niobium monoxide/indium arsenide (001) was studied in ML-r²SCAN with HSE06 band edges (remark: this method failed a lab check), where its electron injection barrier equals -0.38 eV.

Within ML-r2SCAN, amorphous Mg60Al20Ta11Ti9 oxide (remark: a learned potential made the glass) is found to have a static dielectric constant ε0 of 12.6.

Cs5I4Cl in Immm was studied in ML-r²SCAN+rVV10, where its average electron effective mass equals 0.39 m₀.

Within ML-r2SCAN, La2In9Ni6O in Pm, #6 is found to have a shear modulus of 43.1 GPa.

AlIn2Ag3Hg6S12 in Ama2 was studied in ML-r2SCAN, where its optical dielectric constant calculated with r2SCAN equals 7.59.

Within ML-r2SCAN, Cs5Ho4Si4S16F in I-4, #82 is found to have a hole mass of 6.2 m₀.

Sr(111) on MgWO4(010) (wolframite structure) was studied in ML-r²SCAN+rVV10 (remark: this method failed a lab check), where its ideal work of separation (W_sep) equals 1.15 J m⁻².

TaGa2CuTe4Mo in Cm, #8 was studied in ML-r²SCAN+rVV10, where its shear modulus equals 27.1 GPa.

Ti3SiC2 on 4H-SiC(0001) was studied in ML-r²SCAN with HSE06 band edges (remark: this method failed a lab check), where its electron injection barrier equals 1.16 eV.

Ti(SO3)2 in P21/c, #14 was studied in ML-r2SCAN, where its optical dielectric constant calculated with r2SCAN equals 4.11.

Within ML-r²SCAN with HSE06's shift, amorphous aluminum-arsenic-tellurium (5 at.% Al, 29 at.% As and 66 at.% Te) (remark: a learned potential made the glass; this method failed a lab check) is found to have an estimated optical band gap (Tauc) of 0.70 eV.

Within ML-r²SCAN+D3, amorphous germanium-silicon-tellurium-selenium (35 at.% Ge, 9 at.% Si, 43 at.% Te and 13 at.% Se) (remark: a learned potential made the glass) is found to have an energy of formation per atom of 0.00 eV per atom.